A fitted model's guesses for possibly hypothetical materials (not first-principles results)

We ran ML-r²SCAN+rVV10 on Al16S5Si2Te9 (Fmm2, No. 42) and found that its effective mass (holes) is 0.83 m0. We ran ML-DFT (r2SCAN) on amorphous SiO2/HfO2 with an oxide layer of 50% Ca and 50% Ti (remark: a learned potential made the glass; this method failed a lab check; the HfO2 is largely crystalline) and found that its gate threshold voltage shift is -0.442 V.